# Values estimated by a neural network for possibly hypothetical materials

[ML-r²SCAN, from the Fermi surface] rhombohedral Zr2Cu4Si7 (R-3m): mean free-carrier plasma frequency ωpl = 3.3 eV
[ML-r²SCAN] Pt2Pd3 (R-3m): plasma frequency ωp = 6.8 eV
[ML-r²SCAN] orthorhombic Y3Mg3Zn8 (Immm): plasma frequency ωp = 3.8 eV
[ML-r²SCAN] triclinic Nb5Ru4B (P-1): plasma frequency ωp = 2.7 eV
[ML-r²SCAN] orthorhombic ScFe4Co3 (Amm2): plasma frequency ωp = 4.1 eV
[ML-r²SCAN] Ca4RhIn (P21/m): plasma frequency ωp = 2.3 eV
[ML-r²SCAN] tetragonal HfNb2Al2 (P4/mbm): plasma frequency ωp = 4.1 eV
[ML-r²SCAN] orthorhombic Ca2PrY10Mg12Ga2 (Pnnm): plasma frequency ωp = 2.0 eV
[ML-r²SCAN] tetragonal Sr2Ag3GaAl4 (P-4m2): plasma frequency ωp = 5.3 eV
[ML-r²SCAN] tetragonal MoZnPdPt (P4mm): plasma frequency ωp = 5.4 eV
[ML-r²SCAN] HfScP (Pnma): plasma frequency ωp = 2.3 eV
[ML-r²SCAN+rVV10] orthorhombic Y4SnBiN (Cmcm): plasma frequency ωp = 2.3 eV